Surrogate-model predictions

I4/mcm W2B(101) on R-3m RbSmS2(0001) by ML-r2SCAN+rVV10 (remark: this method failed a lab check: work of separation) → W_sep 0.3 J/m²
Y3Ge5(010) on top of Nb2GaC(0001) by ML-r2SCAN+rVV10 → W_sep 3.2 J/m²
Lu(10-11) on top of InN(0001)A by ML-r2SCAN+rVV10 (remark: this method failed a lab check: work of separation) → W_sep 4 J/m²
ZrTe(10-11) on top of Tb(0001) by ML-r2SCAN+rVV10 → W_sep 2.4 J/m²
Aem2 Ta3S2(010) on Cmce CoGe2(201) by ML-r2SCAN+rVV10 → W_sep 0.7 J/m²
Fd-3m Si(100) on I41/amd NbBO4(110) by ML-r2SCAN+rVV10 → W_sep 1.3 J/m²
MgMoN2(0001) on top of CaPdF6(01-12) by ML-r2SCAN+rVV10 → W_sep 5.1 J/m²
Nb2GaC(0001) on top of Nd2O3(0001) by ML-r2SCAN+rVV10 (remark: this method failed a lab check: work of separation) → W_sep 1.8 J/m²